Machine-learning estimates, not calculations

* P2/c ZnWO4(111) on F-43m CdTe(100): estimated r2SCAN+rVV10 work of separation per unit area 0.3 J/m^2
* HfN (100) covered by ZrB2 (10-11): estimated r2SCAN+rVV10 work of separation per unit area 2.5 J/m^2
* La(001) on BaF2(111) (fluorite structure): estimated r2SCAN+rVV10 (remark: this method failed a lab check: a work of adhesion's change between two substrates) interface separation energy 0.8 J/m^2
* InP (111)B covered by Cs2O (0001): estimated r2SCAN+rVV10 work of separation per unit area 0.8 J/m^2
* LaCuO2 (01-12) covered by Ba3In2O6 (001): estimated r2SCAN+rVV10 work of separation per unit area 0.8 J/m^2
* BaBiO3 (010) covered by SnTe (110): estimated r2SCAN+rVV10 work of separation per unit area 0.9 J/m^2
* Na2PtO2 (001) covered by Sr2Nb5O9 (001): estimated r2SCAN+rVV10 (remark: this method failed a lab check: work of separation) work of separation per unit area 1 J/m^2
* CaAg (111) covered by Zr5Te4 (110): estimated r2SCAN+rVV10 work of separation per unit area 1 J/m^2
* TiAlN2 (001) [rock salt (100)] covered by TbTe (100): estimated r2SCAN+rVV10 work of separation per unit area 1.1 J/m^2
* BeO (10-10) covered by HfSi (001): estimated r2SCAN+rVV10 (remark: this method failed a lab check: work of separation) work of separation per unit area 0.8 J/m^2
* LaRh2 (111) covered by Rh (111): estimated r2SCAN+rVV10 work of separation per unit area 3.6 J/m^2
* ZnSe (110) covered by Gd3BiO3 (100): estimated r2SCAN+rVV10 work of separation per unit area 1 J/m^2
* Li2Se (110) covered by CuAlTe2 (103): estimated r2SCAN+rVV10 work of separation per unit area 0.3 J/m^2
* hexagonal NbN (10-10) covered by ThNi2 (10-10): estimated r2SCAN+rVV10 work of separation per unit area 3.2 J/m^2
* P-4m2 InGaSb2(100) [zincblende (110)] on Fd-3m MgAl2O4(110): estimated r2SCAN+rVV10 work of separation per unit area 0.6 J/m^2
* Ba3As2O8 (01-12) covered by SrNbO3 (100): estimated r2SCAN+rVV10 (remark: this method failed a lab check: work of separation) work of separation per unit area 1.2 J/m^2
* YF3 (010) covered by NiSi2 (110): estimated r2SCAN+rVV10 (remark: this method failed a lab check: work of separation) work of separation per unit area 0.3 J/m^2
* YPO4 (110) covered by ZrTe3 (001): estimated r2SCAN+rVV10 (remark: this method failed a lab check: work of separation) work of separation per unit area 0.3 J/m^2
* Nb3Au (110) covered by Y2C (10-14): estimated r2SCAN+rVV10 work of separation per unit area 2.9 J/m^2
* HfW2 (110) covered by W2C (010): estimated r2SCAN+rVV10 work of separation per unit area 5.8 J/m^2
* Ga2Te5 (100) covered by Zn3Mo2O9 (001): estimated r2SCAN+rVV10 work of separation per unit area 0.7 J/m^2
* SrPd2 (100) covered by HfRu (111): estimated r2SCAN+rVV10 work of separation per unit area 3 J/m^2
* cubic ZrO2 (110) covered by LiPd (0001): estimated r2SCAN+rVV10 (remark: this method failed a lab check: work of separation) work of separation per unit area 1.5 J/m^2
* P63/mmc Ti2AlC(0001) on Pm-3m Ti3InN(110): estimated r2SCAN+rVV10 work of separation per unit area 3.7 J/m^2
* cubic PbTiO3 (100) covered by RbAu (110): estimated r2SCAN+rVV10 work of separation per unit area 0.8 J/m^2
* MgGeAs2 (100) covered by Al (110): estimated r2SCAN+rVV10 (remark: this method failed a lab check: work of separation) work of separation per unit area 1.2 J/m^2
* Fd-3m SrPd2(110) on Fd-3m MgCu2(110): estimated r2SCAN+rVV10 work of separation per unit area 3 J/m^2
* Pm-3m TaIr3(100) on Pm-3m KZnF3(110): estimated r2SCAN+rVV10 (remark: this method failed a lab check: work of separation) work of separation per unit area 1.9 J/m^2
* MgBr2 (0001) covered by BaAg5 (0001): estimated r2SCAN+rVV10 (remark: this method failed a lab check: work of separation) work of separation per unit area 0.4 J/m^2
* Fm-3m TaC(100) on Pa-3 ZnSe2(100): estimated r2SCAN+rVV10 (remark: this method failed a lab check: work of separation) work of separation per unit area 1 J/m^2
* P4/mmm TiAlN2(001) [rock salt (100)] on P63/mmc AgAlO2(10-10): estimated r2SCAN+rVV10 (remark: this method failed a lab check: work of separation) work of separation per unit area 2.1 J/m^2
* GeAsSe (001) covered by CaTe (100): estimated r2SCAN+rVV10 work of separation per unit area 0.3 J/m^2